Machine-learning estimates, not calculations

monoclinic HfO2 (space group P21/c), N on O's site next to interstitial Cr by surrogate hybrid DFT (HSE06) (remark: shallow levels aren't counted) -> transition level above valence band (+2/+1) 2.47 eV
zinc-blende Si0.5Ge0.5, C interstitial defect neighboring a F interstitial defect, chemically ordered alloy by estimated hybrid DFT (HSE06) (remark: shallow levels aren't counted) -> transition level above valence band (0/-1) 0.5 eV
alpha-quartz GeO2 (space group P3121), Ti on Ge's site next to interstitial N by estimated hybrid DFT (HSE06) (remark: shallow levels aren't counted) -> transition level above valence band (+1/0) 2.71 eV
corundum (Al2O3), Ni-for-Al substitution neighboring a Se-for-O substitution by ML-estimated hybrid DFT (HSE06) -> binding energy (positive if they attract) (between neutral defects) 1.37 eV